Estimated by a model fitted to DFT

Within ML-predicted r2SCAN+rVV10, CaZnF$_{4}$ (001) covered by ZrC (100) (remark: this method failed a lab check: work of separation) is found to have a work per unit area to separate the interface into two free surfaces of 1.3 J m-2. Within ML-predicted r2SCAN+rVV10, Pbcn FeAl3Si2(001) on P42/mnm FeGa3(101) (remark: this method failed a lab check: work of separation) is found to have a work per unit area to separate the interface into two free surfaces of 2.8 J m-2. Within ML-predicted r2SCAN+rVV10, I4/mmm VNi3(001) on I4/m Nb4N5(001) is found to have a work per unit area to separate the interface into two free surfaces of 3.2 J m-2. CaO (100) covered by BaGeF$_{6}$ (10-10) was studied in ML-predicted r2SCAN+rVV10, where its work per unit area to separate the interface into two free surfaces equals 0.3 J m-2. Within ML-predicted r2SCAN+rVV10, CsPbF$_{3}$ (100) covered by Pt$_{2}$Si$_{3}$ (0001) (remark: this method failed a lab check: work of separation) is found to have a work per unit area to separate the interface into two free surfaces of 0.7 J m-2. Within ML-predicted r2SCAN+rVV10, YCuS$_{2}$ (101) covered by KDyS$_{2}$ (10-11) is found to have a work per unit area to separate the interface into two free surfaces of 0.8 J m-2. Within ML-predicted r2SCAN+rVV10, MgSiAs$_{2}$ (100) covered by Ti$_{2}$GaN (0001) (remark: this method failed a lab check: work of separation) is found to have a work per unit area to separate the interface into two free surfaces of 3.5 J m-2. Within ML-predicted r2SCAN+rVV10, Hf$_{5}$Te$_{4}$ (110) covered by HfH$_{2}$ (101) is found to have a work per unit area to separate the interface into two free surfaces of 1.2 J m-2. AlF$_{3}$ (01-12) covered by ScAlN$_{2}$ (010) [wurtzite (10-10)] was studied in ML-predicted r2SCAN+rVV10, where its work per unit area to separate the interface into two free surfaces equals 1.1 J m-2. α-cristobalite-type SiO$_{2}$ (001) with a Be (0001) overlayer was studied in ML-predicted r2SCAN+rVV10 (remark: this method failed a lab check: a work of adhesion's change between two substrates), where its reversible work per unit area to separate the interface into two free surfaces equals 1.8 J m-2. Within ML-predicted r2SCAN+rVV10, ThO$_{2}$ (111) with a Ce (111) overlayer (remark: this method failed a lab check: a work of adhesion's change between two substrates) is found to have a reversible work per unit area to separate the interface into two free surfaces of 1.3 J m-2. Im-3m Mo(111) on Pnma YCrO3(110) was studied in ML-predicted r2SCAN+rVV10 (remark: this method failed a lab check: work of separation), where its work per unit area to separate the interface into two free surfaces equals 2.1 J m-2. Within ML-predicted r2SCAN+rVV10, TmAu (100) covered by YZn (111) is found to have a work per unit area to separate the interface into two free surfaces of 2.8 J m-2. Pb(001) on TaN-ended Ta2N(10−11) (ε-Fe2N structure) was studied in ML-predicted r2SCAN+rVV10 (remark: this method has passed no lab check, and failed one on pairs that react), where its reversible work per unit area to separate the interface into two free surfaces equals 1.5 J m-2. YVO$_{4}$ (110) with a Ta (110) overlayer was studied in ML-predicted r2SCAN+rVV10 (remark: this method failed a lab check: a work of adhesion's change between two substrates), where its reversible work per unit area to separate the interface into two free surfaces equals 2.1 J m-2. Within ML-predicted r2SCAN+rVV10, MgF$_{2}$ (110) covered by CoPt (100) (remark: this method failed a lab check: work of separation) is found to have a work per unit area to separate the interface into two free surfaces of 0.6 J m-2. Within ML-predicted r2SCAN+rVV10, Cmcm Pd3S(001) on P63/mmc Zr(0001) is found to have a work per unit area to separate the interface into two free surfaces of 4.3 J m-2. Within ML-predicted r2SCAN+rVV10, LaCu$_{2}$ (10-11) covered by MnSb (10-11) is found to have a work per unit area to separate the interface into two free surfaces of 2.2 J m-2. Sr$_{2}$PdO$_{3}$ (001) covered by Li (110) was studied in ML-predicted r2SCAN+rVV10 (remark: this method failed a lab check: work of separation), where its work per unit area to separate the interface into two free surfaces equals 1.2 J m-2. Within ML-predicted r2SCAN+rVV10, W$_{2}$B (211) covered by TiAl (110) is found to have a work per unit area to separate the interface into two free surfaces of 4.4 J m-2.